# Predictions of a model fitted to DFT for possibly hypothetical materials (not simulated directly)

ML-r2SCAN+rVV10 predicts that an orthorhombic RuGa₂(001)/orthorhombic ScAlN₂(010) [wurtzite (10-10)] junction has an interface dipole of 2.27 eV.
ML-r2SCAN+rVV10 gives a trigonal CaMg₂N₂(0001)/orthorhombic BaZnF₄(010) junction an interface dipole of 0.44 eV.
ML-r2SCAN+rVV10 gives an orthorhombic Cu₃Sn(100)/cubic Si(100) junction, lattice match 2 an interface dipole of -0.13 eV.
ML-r2SCAN+rVV10 predicts that R-3m RbLaO2(10-14) on P42/mnm SnO2(101) has an interface dipole of -2.84 eV.